{"compound": "Ti4CuHgO9F2", "space_group": "P-4, No. 81", "method": "ML-DFT-HSE06", "refractive index": 2.19}